Task: estimate the ML-r2SCAN+rVV10 result for Ga(010) on top of MgB₂(101̄1) (aluminium diboride structure) (remark: this method failed a lab check).
Answer: work of separation 2.11 J m-2